Rough figures, taken from calculations and perturbed at random

m-HfO2, Lu on Hf's site next to Y on Hf's site; approximate HSE06; energy gain upon Lu_Hf(0) + Y_Hf(0) → Lu_Hf–Y_Hf(0): 1.17 eV
4H-SiC (P63mc), Ge on the Si sublattice directly beside C occupying one Si site; approximate HSE06; binding energy (Fermi level at the valence band's top): 0.11 eV